Compound	Space group	Case	Functional	Remark	Result
Ra2GdAsO6	Imm2	(100) surface	ML-DFT-r2SCAN	-	γ_surf 0.92 J m-2
Ba₃CeHfPbO₉	P-3m1	-	ML-DFT-r2SCAN	without LO-TO splitting	highest-frequency Γ mode without LO–TO splitting 739 cm^-1
amorphous Si75B25 oxynitride with 36% N	-	-	ML-r²SCAN+rVV10	a learned potential made the glass	Young's modulus 106 GPa
monolayer ZrS2 on Hf(0001)	-	-	ML-r²SCAN+rVV10	-	work per unit area to rigidly separate the interface 3.24 J m-2
ZrPd₇	Fm-3m	(211)-oriented surface	ML-DFT-r2SCAN	-	work function Φ 4.51 eV
SrV₆O₁₁	Cc	(010)-oriented surface, from the bulk band edges	ML-DFT-HSE06	-	valence band maximum below the vacuum level 5.44 eV
Sr₂HoBiO₆	Fm-3m	-	ML-DFT-r2SCAN	4f levels left out	predicted band gap 2.79 eV
amorphous Si73Sc21Al6 oxynitride with 17% N	-	-	an ML model of a learned potential	-	mass per unit volume 2.67 g/cm^3
manganese metal	I-43m	Y as a dilute alloying solute	ML-DFT-r2SCAN	-	solution enthalpy referenced to the pure solute element 0.54 eV
GeBi₂Te₄	R-3m	neutral Te vacancy, Te-rich	ML-r²SCAN+rVV10	-	defect formation enthalpy ΔH_f 1.77 eV
PdSn4 on Si(110), with segregated Te	-	-	ML-r²SCAN with HSE06 band edges	this method failed a lab check	E_c − E_F at the interface 0.47 eV
amorphous Te45In12S43	-	-	ML-r²SCAN+rVV10	a learned potential made the glass	formation energy E_f -0.12 eV per atom